Source of all values: a machine-learned model estimating the named method's output, not calculations or measurements. Some random noise has been added.

In ML-estimated HSE06 hybrid DFT, the binding energy (positive if they attract) (between neutral defects) associated with the Na_{i}–Ru_{Ti} pair in tetragonal strontium titanium oxide (I4/mcm) is about 2.9 eV.
ML-estimated HSE06 hybrid DFT trap binding energy (last interstitial only, all species neutral, positive if trapped) for a single O interstitial bound to a dopant-vacancy complex of composition Se4V in diamond cubic Si (Fd-3m): 1.06 eV.
Note on the Pd_i defect at the interface of Si(100) with an overlayer of TaC (remark: an idealized interface): segregation energy (dopant energy at the best interface site minus that inside the semiconductor) with ML-estimated r2SCAN meta-GGA is -2.0 eV.
Note on Bi(0001) on ZrO$_{2}$(101) (tetragonal zirconia structure) with B at an areal density of 11.7 nm^-2 where the two meet (remark: not checked against measurements): film-substrate work of separation (including relaxation, with the impurity remaining on the surface where it is more stable) with ML-estimated r2SCAN meta-GGA is 0.3 J m⁻².
Note on an overlayer of CuPd(110) on YVO$_{4}$(100) (zircon type) with a sheet density of 1.1e15 O atoms per cm² at the buried interface (remark: this method failed a lab check: a work of adhesion's change between two substrates): work of adhesion (energy per area to part the interface into relaxed surfaces, leaving the impurity where the energy is lower) with ML-estimated r²SCAN+rVV10 is 0.5 J m⁻².
The table lists the ML-estimated r2SCAN meta-GGA segregation energy per dopant atom for a single Ga atom replacing Si at the interface of Pb on Si(111) (remark: an idealized interface) as -0.8 eV.
Using ML-estimated r2SCAN meta-GGA, we find that the work of separation (relaxed separated slabs minus the joined interface, per unit area, with the impurity on its preferred side) for a layer of Tl(0001) on a substrate of TiC(001) (rock salt type) with 1.43 ML of Cl sandwiched between them (remark: not checked against measurements) is about 0.3 J m⁻².
Method: ML-estimated HSE06 hybrid DFT; property: binding energy Eb (> 0 is attractive) for neutral pair from neutral constituents; structure: Ga on Hf's site next to Y on Hf's site in HfZrO4 (Pc, an ordered alloy); value: about 0.7 eV.
